Task: estimate the ML-r²SCAN result for Ir₃Pd in Pmm2.
Answer: product of resistivity and electron mean free path along the most favourable axis 4.77 ×10⁻¹⁶ Ω m²

Q: What does ML-r²SCAN give for SrSmAg₄Bi₂As₂ in C2/m?
A: The R at λ = 633 nm is 46.1 %.

Q: What does ML-r²SCAN give for BaP₂N₄ in Cc?
A: The αh is 3.2.

Task: estimate the ML-r2SCAN+rVV10 result for Sc₄Zr₃O₁₂ in P1̄.
Answer: energy offset between the first and second valence bands 0.008 eV

Q: What does ML-r²SCAN give for Ca₂NiAl₃ in P6₃/mmc?
A: The mean imaginary dielectric constant ε₂ due to interband transitions at wavelengths of 800 to 2500 nm is 35.4.

Q: What does ML-r²SCAN give for HfTiAu2O5 in P-1?
A: The energy of cohesion is 5.90 eV per atom.

Q: What does ML-r2SCAN+rVV10 give for Hg₂SnS₂Br₂ in Pca2₁?
A: The mass per unit volume is 6.26 g/cm3.

Task: estimate the ML-r2SCAN+rVV10 result for the interface between rhodium(001) and ditungsten carbide (101) (ζ-Fe2N type).
Answer: equilibrium interfacial distance d0 1.68 Å